Learned estimates of DFT results for known or invented materials:

* Cd8Pt2Ag (Imm2, no. 44): ML-r²SCAN predicted E_g 0.0 eV
* Li17Zr9N17 (P2_1, no. 4), neutral nitrogen vacancy, N-rich conditions: ML-r²SCAN E_f 4.3 eV
* amorphous Fe27Ge8Te65: ML-r²SCAN+rVV10 (remark: a learned potential made the glass) elastic modulus (E) 26 GPa
* Mo2C(101) (ζ-Fe2N structure) covered by Ga(010): ML-r²SCAN+rVV10 (remark: this method failed a lab check) ideal work of separation (W_sep) 3.0 J/m²
* calcium pyrovanadate (P-1, no. 2): an ML model of an optimally tuned hybrid predicted E_g 5.6 eV
* InAs0.4375P0.5625/Hg0.3125Cd0.6875S0.375Se0.625 on InP(001): ML-HSE06 + spin-orbit coupling (remark: this method failed a lab check) VBO (InAs0.4375P0.5625 relative to Hg0.3125Cd0.6875S0.375Se0.625) 0.5 eV
* Ba0.5Sr0.5HfO3/Ba0.5Pb0.5Zr0.75Ti0.25O3, (001) orientation, at the in-plane lattice constant of KTa0.5Sb0.5O3: an ML model of a dielectric-dependent hybrid + spin-orbit coupling (remark: this method failed a lab check) VBO (Ba0.5Sr0.5HfO3 relative to Ba0.5Pb0.5Zr0.75Ti0.25O3) -1.1 eV
* Sn3As2W(PO4)6 (R3, no. 146): ML-r²SCAN+U B_0 33 GPa
* ordered Rb2Te1.5S1.5 (P1, no. 1), (110) facet: ML-r²SCAN+rVV10 γ_surf 0.3 J/m²
* Ag4TaNb3O12 (P31m, no. 157): ML-r²SCAN orientation-averaged linear expansion coefficient α(300 K) 8 ppm/K
* CsTi4Ru10Al4Sb2 (I4/mmm, no. 139): ML-r²SCAN formation energy per atom -0.7 eV per atom
* Yb3Ge5 contact to Ga2AsSb(001): ML-r²SCAN interfacial energy σ 0.2 J/m²